Estimates for ideal, clean interfaces

cubic TiPtGe(100) deposited on hexagonal Na3P(0001); surrogate r2SCAN+rVV10; work of separation 1.4 J m⁻²
fcc Co(111) deposited on spinel Ag2MoO4(111); surrogate r2SCAN+rVV10 (remark: this method failed a lab check: work of separation); work of separation 1.3 J m⁻²
tetragonal TiSb2(101) deposited on bcc K(110); surrogate r2SCAN+rVV10; work of separation 1 J m⁻²
tetragonal AgGaSe2(101) deposited on rhombohedral KTbS2(0001); surrogate r2SCAN+rVV10; work of separation 0.3 J m⁻²
CsCl-type NdZn(111) deposited on rutile RuO2(110); surrogate r2SCAN+rVV10; work of separation 4.1 J m⁻²
tetragonal PaAs2(001) deposited on tetragonal VNi3(001); surrogate r2SCAN+rVV10; work of separation 3 J m⁻²
rhombohedral NiS(11-20) deposited on orthorhombic Cr3C2(101); surrogate r2SCAN+rVV10; work of separation 2.6 J m⁻²
Fm-3m Au(110) on P4/nmm ZrSiSe(001); surrogate r2SCAN+rVV10; work of separation 0.8 J m⁻²
Pm-3m TiIr3(110) on P63/mmc Hf(10-11); surrogate r2SCAN+rVV10; work of separation 6.2 J m⁻²
hexagonal YB2(10-10) deposited on tetragonal WSi2(001); surrogate r2SCAN+rVV10; work of separation 4.4 J m⁻²
tetragonal Sr4As2O(001) deposited on spinel ZnCr2O4(110); surrogate r2SCAN+rVV10; work of separation 1.8 J m⁻²
orthorhombic V6Si5(011) deposited on cubic TiRu(110); surrogate r2SCAN+rVV10; work of separation 4 J m⁻²
Pm-3m TmIn3(100) on P-3m1 Ag2F(10-10); surrogate r2SCAN+rVV10; work of separation 2.6 J m⁻²
cubic CdS(100) deposited on cubic LaP(100); surrogate r2SCAN+rVV10; work of separation 1.2 J m⁻²
α-Al(110) deposited on hexagonal Ni3N(0001); surrogate r2SCAN+rVV10; work of separation 3.8 J m⁻²
R-3m B(10-11) on P63/mmc BaAgSb(0001); surrogate r2SCAN+rVV10; work of separation 0.9 J m⁻²